Approximate values from a learned model for possibly hypothetical materials:

When 1L-BiOBr contacted by Ru(0001) is calculated with ML-r2SCAN+rVV10 with HSE06 band edges (remark: this method failed a lab check), the electron barrier height is -0.5 eV.